{"formula": "AlBaP6", "sg": "R-3m, #166", "xc": "ML-r²SCAN", "vibrational free energy (298 K) [meV/atom]": 5}
{"formula": "Ti4Ir2O", "sg": "I4/mmm", "xc": "ML-r²SCAN", "least unscreened plasma energy over polarisations [eV]": 2.56}